Surrogate-model predictions

{"compound": "SiC", "space_group": "P63mc", "system": "-2 state of vacancy-mediated In_C (V_C partner), 4H", "method": "estimated r2SCAN", "hopping barrier for long-range diffusion [eV]": 4.27}
{"compound": "cubic BN", "system": "Na_i defect in the first coordination shell of substitutional Mg on the B site", "method": "ML-HSE06", "binding energy for all-neutral constituents [eV]": 6.36}
{"compound": "SiGe, ordered as zinc blende (the real alloy is random)", "system": "single Ge vacancy with the S_Si substitutional defect as its nearest neighbour", "method": "estimated HSE06", "remark": "shallow levels aren't counted", "charge transition level (-1/-2) below the conduction band minimum [eV]": 0.15}
{"compound": "wurtzite GaN", "system": "As_Ga-V_N pair", "method": "ML-estimated HSE06", "binding energy (attraction positive) for As_Ga(0) + v_N(-1) → As_Ga–v_N(-1) [eV]": 2.14}
{"compound": "rutile SnO2", "space_group": "P42/mnm", "system": "complex of Si replacing a Sn atom and a vacant Sn site", "method": "ML-HSE06", "remark": "shallow levels aren't counted", "+1/0 level, VBM-referenced [eV]": 0.92}
{"compound": "monoclinic HfO2", "system": "interstitial Ni with an extra O atom between lattice sites as its nearest neighbour", "method": "surrogate HSE06", "binding energy associated with Ni_i(+1) + O_i(-2) → Ni_i–O_i(-1) [eV]": 0.97}
{"compound": "bixbyite Sc2O3", "system": "Hf_Sc-Mn_i complex", "method": "ML-HSE06", "remark": "shallow levels aren't counted", "+2/+1 level, VBM-referenced [eV]": 3.53}
{"compound": "2H-WS2", "space_group": "P63/mmc", "system": "Li substituting for W next to interstitial Li", "method": "estimated HSE06", "binding energy for Li_W(-3) + Li_i(+1) → Li_W–Li_i(-2) [eV]": 1.9}